Properties predicted by machine learning for possibly hypothetical materials:

[an ML model of a dielectric-dependent hybrid + spin-orbit coupling] β-Al₀.₂₅In₀.₅Ga₁.₂₅O₃/β-Al₀.₇₅In₀.₅Ga₀.₇₅O₃ heterojunction, strained to β-Al₁.₂₅In₀.₅Ga₀.₂₅O₃ (−201) (remark: this method failed a lab check): valence band offset of β-Al₀.₂₅In₀.₅Ga₁.₂₅O₃ with respect to β-Al₀.₇₅In₀.₅Ga₀.₇₅O₃ = 0.09 eV